Properties predicted by machine learning for materials that may not exist (not first-principles results):

[ML-DFT (r2SCAN)] rhombohedral CaTiO₃ [R3c, #161]: maximum g_33 over all directions = 74 mV m/N
[ML-DFT (r2SCAN)] orthorhombic Y₃AlSe₆ [Cmc2₁, #36]: maximum g_33 over all directions = 12 mV m/N
[ML-DFT (r2SCAN)] Bi3AuSnS7 [P63]: maximum g_33 over all directions = 136 mV m/N
[ML-r2SCAN and HSE06] triclinic CoGaCr₄S₈ [P1, #1]: maximum g_33 over all directions = 20 mV m/N
[ML-DFT (r2SCAN)] tetragonal SnIn₂GeN₄ [I4̄2m, #121]: maximum g_33 over all directions = 40 mV m/N
[ML-DFT (r2SCAN)] tetragonal MnAl₄N₅ [I4̄, #82]: maximum g_33 over all directions = 34 mV m/N
[ML-r2SCAN+rVV10 and r2SCAN] monoclinic BiInGeS₄ [P2₁, #4]: maximum g_33 over all directions = 88 mV m/N
[ML-DFT (r2SCAN)] monoclinic BiGa₃O₆ [Cm, #8]: maximum g_33 over all directions = 131 mV m/N